Machine-learning estimates for real and hypothetical materials (not calculations).

ML-r2SCAN with HSE06 band edges run on β-Ga2O3 (100)/V3Sn interface (remark: this method failed a lab check) finished: electron barrier = 0.39 eV
ML-r2SCAN+rVV10 with HSE06 band edges run on Cr (110) on BiOCl (001) finished: electron barrier = -0.05 eV
ML-r2SCAN+rVV10 run on Ni2InSbO6 in R3 finished: energy of formation = -1.57 eV per atom
ML-r²SCAN run on Sr5As2S2 in P21/c finished: electronic permittivity = 6.03
ML-r2SCAN+rVV10 run on Ta (110) on Y2SiO5 (001) (remark: this method failed a lab check) finished: work of separation = 1.51 J/m²
ML-r2SCAN with HSE06's shift run on a-Ge–As–Te–Se (30 at.% Ge, 18 at.% As, 11 at.% Te and 41 at.% Se) (remark: a learned potential made the glass; this method failed a lab check) finished: predicted Tauc gap = 1.04 eV
ML-r2SCAN+rVV10 run on Zr2NbGe2 (110) surface in Fm-3m finished: work function = 3.93 eV
ML-r²SCAN run on La2Pd2O5 in P42/m finished: mean lattice thermal conductivity with one isotope of each element at 300 K by the Boltzmann equation in r2SCAN = 8.7 W/(m K)